Rough figures, taken from calculations and perturbed at random

monoclinic HfO2 (P21/c), Ti on the Hf sublattice and an interstitial H atom on neighbouring sites by approximate HSE06 → transition level above valence band (-2/-3) 5.47 eV
BN (F-43m), vacant B site adjacent to a single Be atom replacing B by approximate HSE06 (remark: Be_B–v_B(-3) may not be converged; Be_B–v_B can rearrange into a lower defect) → transition level above valence band (-2/-3) 3.74 eV
wurtzite AlN, V_N-H_i complex by approximate HSE06 → -1/-2 charge-state transition energy above the VBM 5.65 eV
α-Al2O3, calcium on the aluminum site paired with a H_i interstitial by approximate HSE06 → ε(0/-2) above the valence band maximum 6.29 eV